- AgBTe2 (I-42d, no. 122): ML-r²SCAN Fröhlich polaron constant α of conduction electrons 0.16
- SrRbOF (P4/nmm, no. 129): ML-r²SCAN Fröhlich polaron constant α of conduction electrons 4
- LiBS2 (I-42d, no. 122): ML-r²SCAN Fröhlich polaron constant α of conduction electrons 0.6
- AgHg2GaS4 (I-42m, no. 121): ML-r2SCAN+rVV10 and r2SCAN Fröhlich polaron constant α of conduction electrons 0.4